# Values estimated by a neural network (not simulated directly)

When tetragonal SnO₂ (100) covered by hexagonal CdSe (0001)A, fit 3 is calculated with ML-r2SCAN+rVV10 with HSE06 band edges, the Ev(film) - Ev(substrate) is 2.40 eV. We ran ML-r²SCAN on the CaSc–amorphous HfO₂ interface, with 7 O/nm² at the interface (remark: a learned potential made the glass; this method failed a lab check) and found that its Φm,eff is 3.27 eV. We ran an ML model of a dielectric-dependent hybrid + SOC on the β-Ga₁.₅In₀.₅O₃/β-Al₀.₅In₀.₂₅Ga₁.₂₅O₃ heterojunction on a (2̄01) β-Ga₂O₃ substrate (remark: this method failed a lab check) and found that its Ec(second layer) - Ec(first layer) is 0.44 eV. We ran ML-r²SCAN on the (011) facet of As₄Hg₃Mg₃O₂₆Ta₄ in No. 2 and found that its ionisation energy is 7.45 eV. We ran ML-r2SCAN+rVV10 with HSE06 band edges on rhombohedral BaGeF₆ (112̄0) covered by tetragonal AgAlSe₂ (103) and found that its Ev(film) - Ev(substrate) is 5.21 eV. We ran ML-r²SCAN on the (101) facet of GaIrRh in No. 131 and found that its E_vac − EF is 4.83 eV. When amorphous Ti41Si34Al25 oxide is calculated with ML-HSE06 (remark: a learned potential made the glass), the estimated bandgap with tail states is 4.30 eV. We ran ML-r²SCAN on a film of Rh on diamond (001) and found that its specific interfacial energy is 3.72 J/m^2. When a neutral aluminum vacancy (V_Al) in Al₂O₇Sr₄ in No. 14 (Al-rich conditions) is calculated with ML-r²SCAN, the energy of formation is 10.92 eV. We ran ML-HSE06 on Cs₈K₈O₂₉W₇ in No. 1 and found that its high-frequency dielectric constant is 2.44. We ran ML-r2SCAN+rVV10 on Cmc21 Bi2SiO5(100) on R-3c Al2O3(01-12) (remark: this method failed a lab check) and found that its work per unit area to separate the interface into two free surfaces is 2.17 J/m^2. When Sr2Sb2O7 in Ima2 is calculated with ML-r²SCAN, the ε(0) is 13.8. We ran ML-r2SCAN+rVV10 with HSE06 band edges on hexagonal Re (0001) on top of 6H SiC (0001)B (remark: this method failed a lab check) and found that its Schottky barrier height for electrons is 0.83 eV. We ran ML-r²SCAN on CuTcF7 in C2/c and found that its rigidity modulus is 19.5 GPa. When the crystalline Zr₃Rh–amorphous HfO₂ interface is calculated with ML-r²SCAN (remark: a learned potential made the glass; this method failed a lab check), the Φm,eff is 3.55 eV. We ran ML-r2SCAN+rVV10 with HSE06 band edges on cubic ScAl₃ (111) on top of ferroelectric orthorhombic HfO₂ (100), fit 4 (remark: this method failed a lab check) and found that its Schottky barrier height for electrons is 1.49 eV. When the (001) surface of Zr2VSn3 in P4/mmm is calculated with ML-r²SCAN, the surface energy σ is 1.03 J/m^2. When NbO₃Sc₃Se₃ in No. 8 (temperature: 300 K) is calculated with ML-r²SCAN, the κL (isotopically pure) is 6.5 W/mK. When Ba₄Cr₂NbS₉ in No. 150 is calculated with ML-r²SCAN, the B0 is 53 GPa. We ran ML-r2SCAN+U on Cr₃MnO₂₄P₆ in No. 1 and found that its rigidity modulus is 47.9 GPa. When the (101̄1) facet of HfO₃Zn in No. 148 (from the bulk band edges) is calculated with ML-r²SCAN, the ionisation energy is 7.54 eV. We ran ML-r2SCAN with hybrid band edges on a Ge channel with an amorphous Hf₀.₈Ti₀.₂O₁.₂₂N₀.₅₂ dielectric (remark: a learned potential made the glass; this method failed a lab check) and found that its CBO (insulator relative to the semiconductor) is 1.52 eV. We ran ML-r2SCAN with HSE06 band edges on silicon replacing lanthanum (Si_La) in AuGeLa₃S₇ in No. 173 (under the most favorable growth conditions for the defect) (remark: further charges may be stable) and found that its defect formation energy at mid-gap is 1.94 eV. We ran ML-r2SCAN with HSE06 band edges on fluorine on the polonium site (F_Po) in Cu₂F₂PoRb₂Te in No. 129 (under the most favorable growth conditions for the defect) (remark: further charges may be stable) and found that its defect formation energy at mid-gap is 1.40 eV.